ML-HSE gives interstitial H in RbNaCoMnSe3 in P-1 (remark: further charges may be stable) a trap level Et − Ev (+/0) of 0.8 eV. ML-r2SCAN with HSE06 band edges predicts that a La-for-Te substitution in delta-CaTeO3 (remark: further charges may be stable) has a trap level Et − Ev (+/0) of 1.5 eV. ML-HSE predicts that a N-for-O substitution in Ta2Sr4O9 in P63/m (remark: further charges may be stable) has a trap level Et − Ev (+/0) of 1.8 eV. ML-HSE gives a La antisite on the Zr site in ZrLa2CaSe6 in Pnnm (remark: further charges may be stable) a trap level Et − Ev (+/0) of 0.0 eV. ML-r2SCAN+rVV10 with HSE06 band edges gives an Y vacancy in CuY2S4 in P21/c (remark: further charges may be stable) a trap level Et − Ev (+/0) of 0.6 eV. ML-r2SCAN+rVV10 with HSE06 band edges predicts that Sn on As's site in BaSr2As2 in P-3m1 (remark: further charges may be stable) has a trap level Et − Ev (+/0) of 0.4 eV. ML-r2SCAN with HSE06 band edges predicts that a Mg-for-Dy substitution in DySr2SbO6 in P21/c (remark: further charges may be stable; 4f levels left out) has a trap level Et − Ev (+/0) of 0.8 eV. ML-HSE predicts that an Y-for-Ba substitution in Ba2Ge in Pnma (remark: further charges may be stable) has a trap level Et − Ev (+/0) of 0.3 eV. ML-r2SCAN with HSE06 band edges gives an O interstitial in GeSi2O6 in C2/c (remark: further charges may be stable) a trap level Et − Ev (+/0) of 1.2 eV. ML-HSE gives a C vacancy in SrC4N2O4I2 in C2/m (remark: further charges may be stable) a trap level Et − Ev (+/0) of 0.4 eV. ML-r2SCAN with HSE06 band edges gives a Bi antisite on the Ga site in AlGaBi2O6 in P21/c (remark: further charges may be stable) a trap level Et − Ev (+/0) of 1.3 eV. ML-r2SCAN with HSE06 band edges gives Al on Mg's site in MgTi2O2(PO4)2 in P21/c (remark: further charges may be stable) a trap level Et − Ev (+/0) of 4.0 eV. ML-HSE predicts that a F-for-S substitution in AuPS4 in P-1 (remark: further charges may be stable) has a trap level Et − Ev (+/0) of 0.5 eV. ML-r2SCAN with HSE06 band edges gives a N antisite on the Si site in sinoite (Si2ON2) (remark: further charges may be stable) a trap level Et − Ev (+/0) of 1.8 eV. ML-HSE predicts that Cu on Sn's site in TiSn3O8 in Immm (remark: further charges may be stable) has a trap level Et − Ev (+/0) of 0.0 eV. ML-DD-RSH-CAM gives an O vacancy in NH4AlGeO4 in I-4 (remark: further charges may be stable) a trap level Et − Ev (+/0) of 4.4 eV. ML-HSE gives a Cl-for-O substitution in NbLiO3 in R-3 (remark: further charges may be stable) a trap level Et − Ev (+/0) of 4.1 eV. ML-r2SCAN with HSE06 band edges gives Sc on Sr's site in SrSc2O4 in Cmcm (remark: further charges may be stable) a trap level Et − Ev (+/0) of 4.4 eV. ML-r2SCAN with HSE06 band edges predicts that an O vacancy in GaNaO2 in R-3m (remark: further charges may be stable) has a trap level Et − Ev (+/0) of 3.5 eV. ML-r2SCAN with HSE06 band edges gives a H interstitial defect in LiCuO2 in R-3m (remark: further charges may be stable) a trap level Et − Ev (+/0) of 1.8 eV. ML-HSE predicts that a Te antisite on the Mg site in MgHgTe2 in P-1 (remark: further charges may be stable) has a trap level Et − Ev (+/0) of 0.5 eV. ML-DD-RSH-CAM predicts that a N vacancy in GaIn3N4 in Cm (remark: further charges may be stable) has a trap level Et − Ev (+/0) of 1.0 eV. ML-r2SCAN with HSE06 band edges gives a F-for-Se substitution in Ca3SiSe in Pnma (remark: further charges may be stable) a trap level Et − Ev (+/0) of 0.7 eV. ML-r2SCAN with HSE06 band edges gives a Rh-for-Ga substitution in GaLu5S9 in P-1 (remark: further charges may be stable) a trap level Et − Ev (+/0) of 0.7 eV. ML-HSE predicts that an Y-for-Ca substitution in CaSiB2O6 in R-3 (remark: further charges may be stable) has a trap level Et − Ev (+/0) of 6.8 eV. ML-r2SCAN with HSE06 band edges gives a F-for-O substitution in ScAu3O6 in P-1 (remark: further charges may be stable) a trap level Et − Ev (+/0) of 1.4 eV. ML-DD-RSH-CAM predicts that interstitial H in Rb2PtCl6 in Fm-3m (remark: further charges may be stable) has a trap level Et − Ev (+/0) of 2.6 eV. ML-HSE predicts that a Ca interstitial in brownmillerite-type Cr2Ca2O5 (remark: further charges may be stable) has a trap level Et − Ev (+/0) of 2.4 eV. ML-HSE predicts that an Al-for-Mg substitution in InMg2CuS4 in I-42m (remark: further charges may be stable) has a trap level Et − Ev (+/0) of 2.4 eV. ML-DD-RSH-CAM predicts that an O vacancy in SiO2 in I-42d (remark: further charges may be stable) has a trap level Et − Ev (+/0) of 4.3 eV. ML-r2SCAN with HSE06 band edges gives a P-for-C substitution in antifluorite Mg2C (remark: further charges may be stable) a trap level Et − Ev (+/0) of 1.4 eV. ML-DD-RSH-CAM gives a Hg antisite on the Se site in HgAg2Se2 in C2/m (remark: further charges may be stable) a trap level Et − Ev (+/0) of 0.9 eV.